Machine-learning estimates, not calculations

| compound | functional | remark | work of separation [J/m²] |
|---|---|---|---|
| Fm-3m platinum(110) covered by Fm-3m rhodium(100) | ML-estimated r²SCAN+rVV10 | - | 4.82 |
| P-31c Ti3O(10-11) covered by Fm-3m aluminum(111) | ML-estimated r²SCAN+rVV10 | - | 3.41 |
| Pnma Pd3B(001) on Pnma YCrO3(001) | ML-estimated r²SCAN+rVV10 | this method failed a lab check: work of separation | 2.05 |
| lanthanum(001)/lanthanum aluminate (10−10) (rhombohedral perovskite structure) | ML-estimated r²SCAN+rVV10 | this method failed a lab check: a work of adhesion's change between two substrates | 1.31 |
| Fm-3m actinium(100) covered by Cmcm YGe3(001) | ML-estimated r²SCAN+rVV10 | - | 2.17 |
| Fm-3m sodium chloride (100) covered by Fd-3m YRh2(111) | ML-estimated r²SCAN+rVV10 | this method failed a lab check: work of separation | 0.76 |
| Pnnm platinum digermanide (010) covered by Fd-3m HfMo2(100) | ML-estimated r²SCAN+rVV10 | - | 3.69 |
| Pa-3 palladium diarsenide (100) covered by I-4 trinickel phosphide (110) | ML-estimated r²SCAN+rVV10 | - | 1.99 |
| Fm-3m Rh(110) on P4/mcc NbTe4(100) | ML-estimated r²SCAN+rVV10 | - | 2.41 |
| P6/mmm hafnium diboride (10-11) covered by P6_3/mmc Ta4AlC3(0001) | ML-estimated r²SCAN+rVV10 | - | 4.49 |
| Fm-3m Ca(111) on P-6c2 BaTiSi3O9(0001) | ML-estimated r²SCAN+rVV10 | this method failed a lab check: work of separation | 1.71 |
| I-42d zinc germanium arsenide (110) covered by Fd-3m zinc aluminate (110) | ML-estimated r²SCAN+rVV10 | - | 1.06 |